Estimates for ideal, clean interfaces

| Crystal | Functional | Remark | Work of separation (WoS) [J m-2] |
|---|---|---|---|
| hexagonal VP(10$\bar{1}$0) covered by rutile-type IrO$_{2}$(100) | surrogate r²SCAN+rVV10 | - | 3.35 |
| tetragonal Hf$_{2}$Ge(112) covered by face-centered cubic Pd(111) | surrogate r²SCAN+rVV10 | - | 4.63 |
| R3m NiS(11-20) on Fddd TiSi2(111) | surrogate r²SCAN+rVV10 | - | 1.96 |
| tetragonal YSi$_{2}$(001) covered by tetragonal V$_{3}$B$_{2}$(110) | surrogate r²SCAN+rVV10 | - | 3.83 |
| cubic Xe(110) covered by orthorhombic GeS(100) | surrogate r²SCAN+rVV10 | - | 0.16 |
| P-3m1 Er2O2Se(0001) on I4/mmm Bi2O2Se(112) | surrogate r²SCAN+rVV10 | - | 0.67 |
| hexagonal ZrB$_{2}$(11$\bar{2}$0) covered by hexagonal NbN(10$\bar{1}$0) | surrogate r²SCAN+rVV10 | - | 2.78 |
| cubic ScPd$_{3}$(100) covered by CuAu-type NbIr(101) | surrogate r²SCAN+rVV10 | - | 3.79 |
| tetragonal CrO$_{2}$(110) covered by α-Ta(110) | surrogate r²SCAN+rVV10 | - | 3.87 |
| corundum-type Cr$_{2}$O$_{3}$(10$\bar{1}$1) covered by B2 LiTl(100) | surrogate r²SCAN+rVV10 | this method failed a lab check: work of separation | 2.27 |
| hexagonal BaAg$_{5}$(10$\bar{1}$0) covered by tetragonal MoB(001) | surrogate r²SCAN+rVV10 | - | 1.97 |
| tetragonal SrTiN$_{2}$(001) covered by tetragonal Zr$_{3}$Te(110) | surrogate r²SCAN+rVV10 | this method failed a lab check: work of separation | 2.03 |
| cubic TiNiSn(110) covered by tetragonal BaTiO$_{3}$(100) | surrogate r²SCAN+rVV10 | - | 1.93 |
| SnSe(100) [Pnma] covered by monoclinic VS$_{4}$(11$\bar{1}$) | surrogate r²SCAN+rVV10 | - | 0.32 |
| cubic CsBr(110) covered by tetragonal La$_{2}$O$_{2}$Te(103) | surrogate r²SCAN+rVV10 | - | 0.39 |
| antifluorite K$_{2}$Te(111) covered by orthorhombic PtF$_{4}$(100) | surrogate r²SCAN+rVV10 | - | 2.01 |
| P63/mmc Nd(0001) on I4/mcm Hf2Ge(112) | surrogate r²SCAN+rVV10 | - | 2.64 |
| LuIr2(110) (Fd-3m)/Cu2ZnGeS4(110) (I-42m) interface | surrogate r²SCAN+rVV10 | this method failed a lab check: work of separation | 2.44 |
| cubic BaSe(100) covered by B1 NaI(100) | surrogate r²SCAN+rVV10 | - | 0.55 |
| anti-ThCr2Si2-type Gd$_{2}$BiO$_{2}$(103) covered by trigonal Ta$_{2}$C(10$\bar{1}$0) | surrogate r²SCAN+rVV10 | - | 2.93 |
| pyrochlore Bi$_{2}$Ir$_{2}$O$_{7}$(100) covered by A15 Cr$_{3}$Si(100) | surrogate r²SCAN+rVV10 | - | 3.54 |
| hexagonal Ru(10$\bar{1}$0) covered by hexagonal Be(10$\bar{1}$1) | surrogate r²SCAN+rVV10 | - | 5.1 |
| Fm-3m Pt(110) on I-42d CuAlTe2(110) | surrogate r²SCAN+rVV10 | this method failed a lab check: work of separation | 2.54 |
| cubic Rb$_{2}$S(110) covered by tetragonal TiAl(101) | surrogate r²SCAN+rVV10 | this method failed a lab check: work of separation | 0.88 |